Surrogate-model predictions for materials that may not exist (not simulated directly):

compound  symmetry  theory  hole eff. mass [m0]
MgNiSb2O7  P-1, #2  ML-r2SCAN+U  8